Surrogate-model predictions

| Crystal | Symmetry | Case | Theory | Remark | Result |
|---|---|---|---|---|---|
| rutile TiO2 | - | Hf on Ti's site next to Na on Ti's site | surrogate HSE06 | - | binding energy of the complex formed via Hf_Ti(0) + Na_Ti(-1) + h⁺ → Hf_Ti–Na_Ti(0) 0.12 eV |
| germanium | - | F interstitial in the first coordination shell of the Ni interstitial | ML-HSE06 | - | energy released by the reaction F_i(+1) + Ni_i(0) → F_i–Ni_i(+1) 0.21 eV |
| monoclinic Ga2O3 | - | substitutional F on the O site with an interstitial Be atom as its nearest neighbour | surrogate HSE06 | - | Fermi-level-dependent binding energy at the conduction band's bottom 0.26 eV |
| monoclinic HfO2 | - | Fe_Hf-H_i pair | ML-predicted HSE06 | shallow levels aren't counted | ε(+1/0) − E_V 0.86 eV |
| Si-I | - | H_i interstitial next to a Mn interstitial | ML-estimated HSE06 | - | fixed-charge binding energy for H_i(0) + Mn_i(+1) → H_i–Mn_i(+1) 1.93 eV |
| 4H-SiC | - | Hf_C-Si_i complex | surrogate HSE06 | shallow levels aren't counted | transition level above valence band (+1/0) 2.32 eV |
| Cu2O | Pn-3m | Ag migration by the interstitial mechanism, cuprite, charge +1 | ML-estimated r2SCAN | - | long-range migration barrier 0.42 eV |
| wurtzite GaN | - | Na on Ga's site next to Zn on Ga's site | ML-HSE06 | shallow levels aren't counted | -1/-2 charge-state transition energy above the VBM 1.04 eV |